formula & symmetry & case & functional & migration barrier Em [eV] \\
\hline
MgZrSiO5 & P-1 & Mg migration by the vacancy mechanism, charge: 2, path: the easiest & ML-r2SCAN on a learned potential's paths & 1.82 \\
BaIrSe4 & C2/c & Ba migration by the vacancy mechanism, charge: 2, path: the easiest & ML-r2SCAN on a learned potential's paths & 1.06 \\
ZnNi3As2 & P6/mmm, #191 & migration of the As interstitial, ion charge: 2, path: the easiest & ML-HSE06 on a learned potential's paths & 0.58 \\
IrCu4O6 & R-3c, #167 & migration of the Cu interstitial, path: the easiest & ML-r2SCAN on a learned potential's paths & 0.47 \\
YCa3Se2N3O6 & P21/c, #14 & migration of the O vacancy, ion charge: -2, path: the easiest & ML-r2SCAN on a learned potential's paths & 0.67 \\
PtSr4O6 & R-3c, #167 & migration of the Sr vacancy, ion charge: 2, path: the easiest & ML-HSE06 on a learned potential's paths & 1.37 \\
Co3Ta2Y5Eu2O20 & P1, #1 & migration of the O vacancy, ion charge: -2, path: the easiest & ML-r2SCAN on a learned potential's paths & 0.72 \\
CdMg3Te4 & P-43m, #215 & migration of the Te interstitial, path: the easiest & ML-r2SCAN+rVV10 on a learned potential's paths & 0.30 \\
TiZr2HfO8 & P-1, #2 & migration of the Zr vacancy, ion charge: 2, path: the easiest & ML-r2SCAN on a learned potential's paths & 2.89 \\
Ga5Gd3O12 garnet & - & migration of the Gd vacancy, ion charge: 3, path: the easiest & ML-HSE06 on a learned potential's paths & 2.91 \\
Nd3IO7 & C2221, #20 & migration of the I vacancy, ion charge: 2, path: the easiest & ML-HSE06 on a learned potential's paths & 2.12 \\
YGa7B8F32 & I-42m, #121 & migration of the B vacancy, ion charge: 2, path: the easiest & ML-HSE06 on a learned potential's paths & 1.19 \\
NbScO4 & P2/c, #13 & migration of the Sc vacancy, ion charge: 3, path: the easiest & ML-HSE06 on a learned potential's paths & 2.27 \\
SnPt2K2 & P42/nmc, #137 & migration of the K interstitial, path: the easiest & ML-r2SCAN on a learned potential's paths & 0.21 \\
NaI·2H2O & P-1, #2 & migration of the Na vacancy, ion charge: 3, path: the easiest & ML-HSE06 on a learned potential's paths & 0.33 \\
Au3Pd & Pm-3m, #221 & migration of the Au interstitial, path: the easiest & ML-r2SCAN on a learned potential's paths & 0.23 \\